Surrogate-model predictions

wurtzite AlN, Ca at a site normally held by Al directly beside a single Sb atom replacing Al by ML-predicted HSE06 => stabilization energy of the pair in Ca_Al(-1) + Sb_Al(0) → Ca_Al–Sb_Al(-1) 0.23 eV
4H-silicon carbide, complex of vanadium at an interstitial site and interstitial C by ML-estimated hybrid DFT (HSE06) => Eb for C_i^{+} + vanadium_i^{+} ⇌ (C_i–vanadium_i)^{2+} (positive if bound) 2.28 eV